| Formula | Space group | Functional | Result |
|---|---|---|---|
| Mg₃Ru₃Zn₂B | P6̄2m | ML-r2SCAN | Young modulus 171 GPa |
| MoTc | Pmma | ML-r2SCAN | dip reflectance 59.0 % |
| MnIrZn2 | I4/mmm | ML-r2SCAN | smallest intraband plasma frequency 5.43 eV |
| CoRhCuSi | F-43m | ML-r2SCAN | daylight transmission at 10 nm thickness 28.6 % |
| La2IF5 | Pm | ML-r2SCAN+U shifted to the HSE06 gap | α_dir(589 nm) 0.0 per μm |
| BaSrTe2 | R-3m | ML-r2SCAN+rVV10 shifted to the HSE06 gap | refractive index at 589 nm (E ⊥ c) 2.51 |
| Ti₂CoN | P4/mmm | ML-r2SCAN+rVV10 | daylight transmission at 10 nm thickness 22.8 % |
| YScAu₂Zn₂ | P3̄m1 | ML-r2SCAN | D(E_F) 0.541 per eV per atom |